Output of a DFT surrogate:

Calculations on CdCsCl$_3$ (Pnma, orthorhombic) (at 300 K) with ML-r2SCAN+rVV10 yield a κ$_L$ (isotopically pure) of 0.79 W m⁻¹ K⁻¹.